Estimates for ideal, clean interfaces

1. I4/mcm Ta2Ni(110) on P6222 NbSi2(0001): surrogate r2SCAN+rVV10 ideal work of separation 5.72 J/m²
2. CaIr$_2$P$_2$(10-10) grown on MnF$_2$(110): surrogate r2SCAN+rVV10 ideal work of separation 1.17 J/m²